About these data: all values are estimated by a machine-learned model of the named method and are neither calculated nor measured. Some random noise has been added.

When chlorine at an interstitial site complexed with carbon on the oxygen site in quartz-type GeO2 is treated with surrogate HSE, the binding energy (positive if they attract) (between neutral defects) is about 3.8 eV.
Going by surrogate r2SCAN+rVV10, the separation energy per unit area (after relaxation, impurity kept on the side that minimizes the energy) for a film of Cr(110) on Pd2Si(11-21) with C at a coverage of 1/2 ML at the interface (remark: this method has passed no lab check, and failed one on pairs that react) should be about 2.2 J m⁻².
We consider a Zr substitutional on W neighboring the Sc interstitial (Zr_W–Sc_i) in 2H-tungsten(IV) selenide, for which the surrogate HSE Eb (neutral defects, > 0 is attractive) is 1.7 eV.
In the case of Pd at an interstitial site added to a dopant-vacancy complex of composition Al2V in diamond-cubic Ge (Fd-3m), the interstitial binding energy (relative to the existing neutral cluster and a distant neutral interstitial, positive if bound) from surrogate HSE is 3.47 eV.
The interfacial segregation energy (energy at the preferred interface site, taking the semiconductor interior as zero) obtained with surrogate r²SCAN for Se on a host lattice site at the interface of Si(100) with an overlayer of a-Sc0.8Y0.2O1.5 (remark: an idealized interface; a learned potential made the glass) is -1.0 eV.
